This document contains no calculations or measurements, only machine-learned estimates of what each named method would give. Some random noise has been added.

Surrogate HSE06 | a vacancy left by a missing Sc atom directly beside a single Mg atom replacing Sc in bixbyite Sc2O3 (remark: all defects neutral) | defect-pair binding energy | -1.28 eV
Applied to a single Cu interstitial paired with one H atom in an interstitial position at nearest-neighbour distance in zinc-blende AlAs, surrogate HSE06 gives the binding energy (cost of moving the two defects far apart, all species neutral) as 1.2 eV.
The surrogate r2SCAN+rVV10 functional places the relaxed work of adhesion for Ag(001) on Fe2P-type Pd2Si(11-21) with C at a coverage of 1/3 ML trapped beneath the film (remark: this method has passed no lab check, and failed one on pairs that react) at about 2.0 J/m².
For a system consisting of an extra Ta atom between lattice sites directly beside the F-on-Si substitution in SiGe, the surrogate HSE06 association energy (energy released on pairing, with all species neutral) is 2.6 eV.
Within surrogate HSE06, the total binding energy for the NZnV complex in silicon (remark: all defects neutral) comes to 4.1 eV.
For a system consisting of SiGe, ordered as zinc blende (the real alloy is random) with interstitial Hf sitting right next to Y at a site normally held by Ge, the surrogate HSE06 defect-pair binding energy (all species neutral, positive for attraction) is 2.2 eV.
This section concerns In2O3 (Ia-3) with Li at an interstitial site sitting right next to the Sr_In substitutional defect (remark: all defects neutral), whose defect-pair binding energy in surrogate HSE06 is 2.7 eV.
The complex binding energy (sum of the two neutral formation energies minus that of the neutral pair) that surrogate HSE06 assigns to a single As atom replacing Si and the N monovacancy in adjacent positions in the β-Si3N4 lattice is 2.9 eV.
Estimated binding energy (cost of moving the two defects far apart, all species neutral) for the nearest-neighbour configuration of one Nb atom in place of a host Zn atom and one Hf atom in place of a host Zn atom in wurtzite ZnO (surrogate HSE06): -0.5 eV.
For the work of adhesion (energy per area to part the interface into relaxed surfaces, leaving the impurity where the energy is lower) for Ag(001)/rutile-type MgF2(110) with H at an areal density of 12.1 nm^-2 between film and substrate (remark: not checked against measurements), the surrogate r2SCAN value is 0.19 J/m2.
The surrogate r2SCAN result for the interface segregation energy of a single B atom replacing Si at the interface of SiGe(110) with an overlayer of NiGa (remark: an idealized interface) is about -0.35 eV.
For the segregation energy (best interface site versus semiconductor bulk, negative values favour pile-up) of the Zr interstitial in the interfacial region of ZrIr3 (relaxed from COD 1523584)/Si(111) (remark: an idealized interface), surrogate r2SCAN yields -3.2 eV.
